Calculated results with some random noise added

bulk hexagonal BN, complex of C at a site normally held by N and the Be_B substitutional defect at nearest-neighbour separation by approximate HSE06 => pair binding energy (Be_B(-1) + C_N(-1) → Be_B–C_N(-2)) -2.08 eV
wurtzite ZnO, Mg on Zn's site next to interstitial Zn by approximate HSE06 (remark: Mg_Zn–Zn_i(+2) has rearranged away from the named sites) => binding energy when E_F lies at the conduction band's bottom 0.11 eV
4H-SiC, Cl on C's site next to Ga on Si's site by approximate HSE06 => ε(0/-1) referenced to the valence band edge 2.88 eV
wurtzite GaN, nearest-neighbor pair of a Be_i interstitial and an Al atom occupying a Ga site by approximate HSE06 => binding energy for Al_Ga(0) + Be_i(+2) → Al_Ga–Be_i(+2) -0.09 eV
monoclinic ZrO2, titanium atom occupying a zirconium site by approximate HSE06 => transition level above valence band (+1/0) 0.44 eV
zircon, ZrSiO4, one Al atom in place of a host Si atom directly beside Y at a site normally held by Zr by approximate HSE06 => 0/-1 charge-state transition energy above the VBM 0.68 eV
monoclinic HfO2, C-on-O substitution directly beside a vacant O site by approximate HSE06 => complex binding energy, C_O(+2) + v_O(+2) → C_O–v_O(+4) 0.6 eV
diamond cubic Si in Fd-3m, Bi on Si's site next to interstitial F by approximate HSE06 => neutral-state association energy 1.65 eV
zinc-blende GaAs, W in interstitial configuration in the 0 charge state by approximate HSE06 (remark: At the highest saddle the closed shell isn't the lowest electronic state; If the spin changes on the way, to 2 unpaired electrons, the barrier in r2SCAN in the smaller cell could be as low as 1.54 eV) => activation energy for migration (in all three dimensions) 2.36 eV
α-Al2O3, nearest-neighbor pair of La in place of one Al atom and Ca in place of one Al atom by approximate HSE06 => neutral-state association energy 0.61 eV
InGaZnO4 in P2/m, F_O-W_In complex, an ordered alloy by approximate HSE06 => binding energy of the neutral pair -0.05 eV
HfSiO4 in I41/amd, substitutional La on the Hf sublattice next to La replacing a Hf atom by approximate HSE06 => transition level above valence band (0/-1) 0.44 eV
InP, mobile interstitial Ru in charge state 0, zinc-blende, unpaired electrons: 2 by approximate HSE06 => activation energy for migration (in all three dimensions) 0.9 eV
ZnTe in F-43m, Sn_Zn + V_Zn complex, q = 0, zinc-blende by approximate HSE06 => migration barrier (in all three dimensions) 1.17 eV
zinc-blende ZnS in F-43m, S vacancy by approximate HSE06 => transition level for 0/-1 relative to the VBM 3.23 eV
alpha-quartz SiO2 in P3221, nearest-neighbour pair of H at an interstitial site and C occupying one O site by approximate HSE06 => neutral-state association energy 5.28 eV
A-type La2O3, Zr-on-La substitution paired with Si substituting for La at nearest-neighbour distance by approximate HSE06 (remark: the host may rearrange around Si_La–Zr_La(0)) => location of ε(+2/0) above the valence band edge 4.63 eV
β-Ga2O3 in C2/m, S on O's site next to a vacancy of Ga by approximate HSE06 (remark: S_O–v_Ga can rearrange into a lower defect) => location of ε(0/-1) above the valence band edge 3.16 eV
fluorite CaF2, N_int in charge state -1, unpaired electrons: 2 by approximate r2SCAN => migration energy (in all three dimensions) 0.84 eV
β-Si3N4, Ge on Si's site next to Si on N's site by approximate HSE06 (remark: Ge_Si–Si_N(+1) can rearrange into a lower defect; the host may rearrange around Ge_Si–Si_N(+1); Ge_Si–Si_N can rearrange into a lower defect) => binding energy (positive if they attract) (Ge_Si(0) + Si_N(+1) → Ge_Si–Si_N(+1)) 0.72 eV
bromellite (BeO), B on Be's site next to F on O's site by approximate HSE06 (remark: B_Be–F_O(-4) can rearrange into a lower defect; B_Be–F_O(-4) may not be converged; B_Be–F_O can rearrange into a lower defect) => defect-pair binding energy for B_Be(-3) + F_O(-1) → B_Be–F_O(-4) 1.62 eV
germanium, Bi-on-Ge substitution immediately neighbouring As at a site normally held by Ge by approximate HSE06 => +2/0 level, VBM-referenced 0.7 eV
wurtzite AlN, Ca on Al's site next to a vacancy of N by approximate HSE06 => location of ε(-1/-2) above the valence band edge 5.27 eV
quartz-type GeO2, interstitial H atom in the first coordination shell of an empty O lattice site by approximate HSE06 => charge-neutral pair binding energy 0.67 eV
bixbyite In2O3, nearest-neighbour pair of one H atom in an interstitial position and one H atom in an interstitial position by approximate HSE06 => E_B (neutral) -0.03 eV
C in Fd-3m, nearest-neighbour configuration of Ge on the C sublattice and Mg at a site normally held by C by approximate HSE06 => binding energy associated with Ge_C(0) + Mg_C(0) → Ge_C–Mg_C(0) 2.73 eV
SiGe, ordered as zinc blende (the real alloy is random), nearest-neighbour pair of substitutional Ga on the Si site and Sn at a site normally held by Ge by approximate HSE06 (remark: Sn_Ge(0) can rearrange into a lower defect) => binding energy (positive if they attract) (between neutral defects) -0.24 eV
CdTe in F-43m, vanadium migration by the interstitial mechanism, zinc-blende, charge +2, unpaired electrons: 3 by approximate r2SCAN (remark: The search reached its limit of time before it had tried every likely hop, so a lower path is likelier than usual; By the program's test, r2SCAN's top is a crossing of two electronic states, and not a smooth saddle) => 3D migration barrier 0.93 eV
WSe2, Ar in interstitial configuration in the 0 charge state, bulk 2H by approximate r2SCAN (remark: r2SCAN's barrier changed by -0.32 eV from the smaller supercell to the larger, so it may not be converged in the cell's size) => migration barrier (within the (0 0 1) plane) 1.58 eV
ZnSe, Se-site N with an adjacent Se vacancy in charge state -1, zinc-blende by approximate r2SCAN => hopping barrier for long-range diffusion (in all three dimensions) 2.33 eV
Sc2O3 in Ia-3, Ge atom at an interstitial site in charge state +4, bixbyite by approximate HSE06 => hopping barrier for long-range diffusion (in all three dimensions) 1.49 eV